Formula & Space group & Method & Remark & Estimated band gap [eV] \\
\hline
ScSbTe & P2/m & ML-hybrid DFT (HSE06) & - & 0.00 \\
Sr2SnO4 & I4/mmm & ML-DD-r2SCANH with spin-orbit coupling & - & 5.81 \\
Co3Cr4(PO4)6 & P-1 & ML-hybrid DFT (HSE06) & - & 4.17 \\
Sr4Hf4O11(O2) & P1 & ML-hybrid DFT (HSE06) & - & 5.22 \\
Cs2Sr3I8 & Pbam & ML-hybrid DFT (HSE06) & - & 4.85 \\
LiBiS2 & Pnma & ML-hybrid DFT (HSE06) & - & 2.40 \\
Cs2HfBi & P21/m & ML-hybrid DFT (HSE06) & - & 0.00 \\
LiCuSi2B12 & Pc & ML-hybrid DFT (HSE06) & - & 1.98 \\
Cd3Ga2C3O12 & Ia-3d & ML-G0W0 with spin-orbit coupling & - & 5.22 \\
Ni4S5Cl6 & P-1 & ML-hybrid DFT (HSE06) & - & 2.26 \\
Ti2SnO6 & P42/mnm & ML-hybrid DFT (HSE06) & - & 3.29 \\
Ca2MgB6O12 & R-3 & ML-GW (G0W0@r2SCAN) & - & 9.02 \\
Ba5OS4 & I-4m2 & ML-evGW0 & - & 3.91 \\
HfTa4GaN9 & Pbcn & ML-hybrid DFT (HSE06) & - & 1.76 \\
La5Sc3Sb8 & R-3m & ML-hybrid DFT (HSE06) & - & 0.00 \\
Ba2SrBiAsF3 & R3m & ML-hybrid DFT (HSE06) & - & 0.53 \\
NaGaSi2Se6 & Cc & ML-DD-r2SCANH with spin-orbit coupling & - & 3.68 \\
SnCs2SiTe4 & C2/m & ML-hybrid DFT (HSE06) & - & 1.79 \\
BiSc(PO4)2 & P42 & ML-hybrid DFT (HSE06) & - & 5.46 \\
SmMoN3 & R3c & ML-hybrid DFT (HSE06) & 4f levels left out & 2.06 \\
ZnPtGe & P63/mmc & ML-hybrid DFT (HSE06) & - & 0.00 \\
SrYF5 & P4/mmm & ML-hybrid DFT (HSE06) & - & 9.11 \\
Cs7RbBa16Bi8I16 & P-3m1 & ML-hybrid DFT (HSE06) & - & 1.32 \\
SrCa3H2O5 & Immm & ML-hybrid DFT (HSE06) & - & 5.28 \\
Ni7H6N4O4 & P-1 & ML-hybrid DFT (HSE06) & - & 2.27 \\
K6YLuSi4O14 & P63/mcm & ML-hybrid DFT (HSE06) & - & 5.49 \\
Pb2Cu3InO7 & Pmmm & ML-hybrid DFT (HSE06) & - & 0.05 \\
Rb3KTl2H6 & P-3m1 & ML-hybrid DFT (HSE06) & - & 2.31 \\
KTi3NbO5F & P4/mmm & ML-hybrid DFT (HSE06) & - & 0.00 \\
C24H24N2O2 & P-1 & ML-hybrid DFT (HSE06) & - & 3.39 \\
Sc3Cr18Ga4Si2Ge12 & Pmm2 & ML-hybrid DFT (HSE06) & - & 0.00 \\
Cd5O(PO4)3 & P63/m & ML-hybrid DFT (HSE06) & - & 1.98 \\